Estimated by a model fitted to DFT

## fluorite CaF2, substitutional Na impurity at the Ca site paired with a substitutional Ge impurity at the Ca site (Na_Ca–Ge_Ca)
surrogate HSE06 results
remark: shallow levels aren't counted
transition level above valence band (+2/+1): 0.69 eV

## CuAu-type GaInAs2, substitutional Sn impurity at the In site paired with a substitutional Nb impurity at the Ga site (Sn_In–Nb_Ga), ordered mixed crystal
estimated HSE06 results
binding energy (positive if they attract) (Nb_Ga(0) + Sn_In(+1) → Nb_Ga–Sn_In(+1)): 0.06 eV

## zinc-blende SiGe, H interstitial paired with a substitutional Sc impurity at the Ge site (H_i–Sc_Ge), ordered mixed crystal
estimated HSE06 results
binding energy (positive if they attract) (Sc_Ge(-1) + H_i(-1) → Sc_Ge–H_i(-2)): -0.09 eV

## monoclinic HfO2, Cu interstitial paired with a substitutional W impurity at the Hf site (Cu_i–W_Hf)
surrogate HSE06 results
remark: shallow levels aren't counted
transition level below conduction band (+3/+2): 3.1 eV

## Y3Al5O12 [Ia-3d], As migration by the interstitial mechanism, garnet, charge +5
surrogate HSE06 results
migration barrier: 1.74 eV

## beryllium oxide (BeO) [P63mc], Be-vacancy-assisted migration of Be-site Y, wurtzite, q=-1
surrogate r2SCAN results
migration barrier: 2.46 eV

## hafnium zirconium oxide (HfZrO4) [Pc], substitutional Li impurity at the Zr site paired with a substitutional Ga impurity at the Hf site (Li_Zr–Ga_Hf), ordered mixed crystal
surrogate HSE06 results
binding energy (positive if they attract) (between neutral defects): 1.14 eV

## cubic diamond (C), F interstitial paired with a substitutional P atom (F_i–P_C)
estimated HSE06 results
binding energy (positive if they attract) (P_C(+1) + F_i(-1) → P_C–F_i(0)): 0.97 eV